Approximate values: calculated results with some random noise added.

The approximate HSE06 hybrid DFT value of the binding energy (positive if they attract) (between neutral defects) for Al_Si–Mg_Si in β-silicon nitride is 0.22 eV.
Next is indium-vacancy-assisted migration of indium-site tin in zinc blende indium phosphide (F4̄3m, doubly negative), where approximate r2SCAN meta-GGA puts the migration barrier (in all three dimensions) at 2.09 eV.
This section concerns platinum-vacancy-assisted migration of platinum-site indium in fcc platinum (Fm3̄m), whose top of the highest hop in which the guest moves in approximate r2SCAN meta-GGA is 0.14 eV.
With the approximate r2SCAN meta-GGA functional, the activation energy of diffusion for copper-vacancy-assisted migration of copper-site zinc in fcc copper (Fm3̄m) works out to about 2.49 eV.
Density functional theory with approximate r2SCAN meta-GGA puts the migration barrier (in all three dimensions) for Sn migration by the interstitial mechanism in ZnS (F-43m, zinc-blende, charge 0) (remark: The lowest form's or the saddle's largest moves, in the smaller cell and then in HSE06, add up to over 0.8 Å, so HSE06's value is less sure) at about 0.71 eV.
